## ordered Zn0.25Cd0.75Te (P-43m), point defect V(Cd), growth conditions giving the lowest defect formation energy
ML-r2SCAN with HSE06 band edges results
remark: further charges may be stable
formation energy with the Fermi level at midgap: 1.0 eV

## Ga3TlO6 (R-3), point defect V(O)[0], O-rich limit
ML-r2SCAN results
E_form: 2.6 eV

## CaYAu (P4/nmm)
ML-r2SCAN results
modulus of rigidity (G): 16 GPa

## Ca3Ce12Pd5N15 (P2)
ML-r2SCAN results
heat of formation: -1.4 eV per atom